1. La₁₀VGa₃Te₅ [Pnma, #62]: ML-DFT (r2SCAN) estimated band gap 0.00 eV
2. BaY₂Sc₂Si₅O₁₇ [Pnma, #62]: ML-DFT (r2SCAN) hole mass 8.4 m_e
3. (104) O₄MoPd₃ surface [I4/mmm, #139]: ML-DFT (r2SCAN) work function 4.83 eV
4. Bi₃Hg₂P [P4₁32, #213]: ML-DFT-PBEsol bulk modulus 43.7 GPa
5. Zr₃Ga₂/InAlP₂(110) Schottky contact: ML-DFT (r2SCAN) interface energy -0.37 J/m²
6. LaAgSnSe₃ [P2₁/m, #11]: ML-r2SCAN+rVV10 bulk modulus 43.9 GPa
7. CoSi₂/ZnSe(110) Schottky contact: ML-DFT (r2SCAN) interface energy 1.72 J/m²
8. AgZnGaS3 [C2221]: ML-DD-RSH-CAM with spin-orbit coupling estimated band gap 3.11 eV
9. SrTeSe₂ [Pm, #6], point defect I_Se: ML-r2SCAN+rVV10 with HSE06 band edges (remark: further charges may be stable) transition level above valence band (+1/0) 0.95 eV
10. Ca3AlNbO7 [Fmm2]: ML-r2SCAN+U mean electron effective mass 1.04 electron masses
11. amorphous Hf64La36 oxynitride with 50% N: ML-r2SCAN with HSE06's shift (remark: a learned potential made the glass; this method failed a lab check) estimated Tauc gap 3.15 eV
12. amorphous Si₀.₈₁Ti₀.₁Sc₀.₀₉Ox: ML-hybrid DFT (HSE06) (remark: a learned potential made the glass) estimated gap with tail states 5.01 eV
13. junction between In₀.₃₇₅Al₀.₆₂₅As₀.₆₈₇₅Sb₀.₃₁₂₅ and In₀.₆₂₅Al₀.₃₁₂₅Ga₀.₀₆₂₅P, pseudomorphic on GaAs(001): ML-HSE06+SOC (remark: this method failed a lab check) hole barrier from the first layer into the second 0.97 eV
14. Pd(001) in contact with TiO₂(100) (rutile type): ML-r2SCAN+rVV10 (remark: this method failed a lab check) work of separation 0.92 J/m²
15. (001) FrBaNbS₄ surface [P2₁/m, #11]: ML-DFT (r2SCAN) ionization potential 4.87 eV
16. Sn(OH)Cl [C2/m, #12], point defect Vac_Cl×, Cl-rich limit: ML-r2SCAN+rVV10 formation energy 3.39 eV
17. (201̄) Sc₅Ce₈ surface [C2/m, #12]: ML-r2SCAN+rVV10 surface energy 1.24 J/m²
18. junction between PbHf₀.₇₅Sn₀.₂₅O₃ and SrSnO₃, pseudomorphic on PbZrO₃(001): an ML model of a dielectric-dependent hybrid+SOC (remark: this method failed a lab check) hole barrier from the first layer into the second 1.20 eV
19. LaPd₃/InAlP₂(110) Schottky contact: ML-r2SCAN with HSE06 band edges (remark: this method failed a lab check) electron barrier 1.14 eV
20. CoTi(PO4)2 [P1]: ML-r2SCAN+U bulk modulus 124 GPa
21. monolayer WSSe (Se side down) on RhTe2: ML-r2SCAN+rVV10 unrelaxed work of separation 0.31 J/m²
22. Sr2Cu2CoO7 [P1]: ML-r2SCAN+U estimated band gap 0.00 eV
23. Ga₄FeCo₃P₈ [Pmn2₁, #31]: ML-DFT (r2SCAN) plasma frequency 2.05 eV
24. Ba₄AuZn [P4/mmm, #123], Zn–Au exchange defect, charge: 0: ML-DFT (r2SCAN) energy to exchange two nearby atoms 0.02 eV
25. cubic NaBr(100) covered by orthorhombic GeS(100): ML-r2SCAN+rVV10 with HSE06 band edges valence offset (film less substrate) 1.82 eV
26. AgCdTe2 [I-42d]: ML-r2SCAN+rVV10 (remark: without LO-TO splitting) highest zone-center phonon frequency 169 cm⁻¹
27. Cu₂InTe₂S [Cc, #9]: ML-DFT (r2SCAN) formation energy -0.32 eV per atom
28. Nb₂AlC/Si(110) Schottky contact: ML-r2SCAN with HSE06 band edges (remark: this method failed a lab check) electron barrier 0.28 eV
29. monolayer HfS2 on As(0001): ML-r2SCAN+rVV10 unrelaxed work of separation 0.28 J/m²
30. Cs2Tc3S6 [C2/c]: ML-DFT (r2SCAN) formation energy -1.03 eV per atom
31. CoMnP4O12 [Cmme]: ML-r2SCAN+U shear modulus 34.2 GPa
32. Cd₃PI₂Cl [Pm, #6]: ML-HSE06 with spin-orbit coupling where it matters mean electron effective mass 0.225 electron masses